| formula | space group | case | functional | ionization energy [eV] |
|---|---|---|---|---|
| Ba2PaBi3 | C2/m, monoclinic | (1 1 1) facet, from the bulk band edges | ML-DFT-HSE06 | 3.7 |
| ordered Al2Si0.375Sn0.125Ge0.5Te | I-4, tetragonal | (1 1 6) facet, from the bulk band edges | ML-r2SCAN+rVV10 | 5.1 |
| Na6CeO5 | I4mm, tetragonal | (1 0 0) facet, from the bulk band edges | ML-DFT-HSE06 | 4.4 |
| CaY2O4 | Fd-3m, cubic | (3 1 1) facet, from the bulk band edges | ML-DFT-r2SCAN | 5.1 |
| Li2Cu2TeO6 | C2/m | (010) surface, from the bulk band edges | ML-DFT-r2SCAN | 6.0 |
| LiAlO2 | Pna21 | (010) surface, from the bulk band edges | ML-DFT-HSE06 | 8.2 |
| BaMn2Cr2F12 | P-4m2 | (001) surface, from the bulk band edges | ML-DFT-r2SCAN | 5.7 |
| yttrium(III) oxide (Y2O3) | C2/m, monoclinic | (1 0 0) facet, from the bulk band edges | ML-DFT-r2SCAN | 5.9 |
| Hg9B6MoO20 | P212121, orthorhombic | (0 1 1) facet, from the bulk band edges | ML-r2SCAN+U | 6.6 |
| NaCoF4 | P21/c, monoclinic | (0 0 1) facet, from the bulk band edges | ML-r2SCAN+U | 8.8 |
| CaZnCd2O4 | P-1 | (211) surface, from the bulk band edges | ML-DFT-r2SCAN | 5.2 |
| ScAlSe3 | Pnma | (101) surface, from the bulk band edges | ML-r2SCAN+rVV10 | 6.0 |